tri-alpha-PbO2-type Ta2ZnO6, point defect Te_O, at the allowed chemical potentials that minimize its formation energy / ML-r2SCAN with HSE06 band edges (remark: further charges may be stable) / formation energy ΔEf with the Fermi level at the center of the bandgap: 2.01 eV